Predictions of a model fitted to DFT:

Ba₂CeGeO₆ (Fm3̄m), O vacancy (V_O) diffusion, ion charge: -2, path: the easiest by ML-r²SCAN on a learned potential's paths → migration barrier E_m 0.69 eV